Machine-learning estimates for known or invented materials (not first-principles results):

[ML-r²SCAN] rhombohedral Zr2Nb2Tl2W10C19 (R-3m, no. 166): r2SCAN plasma frequency = 3.17 eV